A fitted model's guesses for known or invented materials (not simulated directly).

monoclinic Li2NiSiO4 (Pc) / ML-r2SCAN+U / formation energy -2.39 eV/atom
AlSb (F-43m), Y on Al's site / ML-r2SCAN+rVV10 with HSE06 band edges (remark: further charges may be stable) / (+/0) defect level above the top of the valence band 0.01 eV
Cd16Si4Sn3Ge9As32 (P-4) / ML-r2SCAN, quasi-harmonic to first order / mean linear thermal expansion coefficient at 300 K from r2SCAN 6.2 ×10⁻⁶ K⁻¹
monoclinic Ba2Li9CaSbO9 (C2/c), neutral V_O center, O-rich / ML-r2SCAN / defect formation energy 5.26 eV
monoclinic strontium calcium iridium oxide SrCa3Ir3O11 (C2/c), neutral V_Ca center, Ca-rich / ML-r2SCAN / defect formation energy 7.38 eV
rhombohedral Ca6Sm5SiRu2O2 (R-3m) / ML-r2SCAN / bare plasma frequency ω_pl 2.02 eV
YScO3 (Ibca), Er on Sc's site / ML-DD-RSH-CAM (remark: further charges may be stable; 4f levels left out) / (+/0) defect level above the top of the valence band 1.33 eV
amorphous SiO2–HfO2 dielectric stack incorporating a layer of Ga–Na–O with cation fractions of 75% Ga and 25% Na / ML-r2SCAN (remark: a learned potential made the glass; this method failed a lab check; the HfO2 is largely crystalline) / gate threshold voltage shift -0.476 V
trigonal ZnAlOP (P3m1) / ML-HSE06, on the structure from r2SCAN+rVV10 / ε_∞ (HSE06) 5.66
hexagonal Hf3Rh2Zn3 intermetallic (P-62m) / ML-r2SCAN / B_0 136 GPa
CdSnI6 (R3) / ML-r2SCAN+rVV10 / G 7.2 GPa
a-Zr24.5Al6.8Ta2.7O66 / ML-r2SCAN+rVV10 (remark: a learned potential made the glass) / ρ 5.42 g/cm3
Zn0.1875Cd0.8125Se/Hg0.1875Cd0.5Mg0.3125Se heterojunction, strained to GaSb (001) / ML-HSE06 + spin-orbit coupling (remark: this method failed a lab check) / conduction band step from Zn0.1875Cd0.8125Se to Hg0.1875Cd0.5Mg0.3125Se 0.00 eV
orthorhombic Rb3La2EuP12O36 (Pmm2) / ML-r2SCAN / G 23.1 GPa
rhombohedral GaZr2(PO4)3 (R-3c) / ML-HSE06 / predicted band gap 5.66 eV
film of Pb(001) on Ta-terminated 211 MAX-type Ta2AlC(0001) / ML-r2SCAN+rVV10 (remark: this method failed a lab check) / work of separation 2.60 J/m^2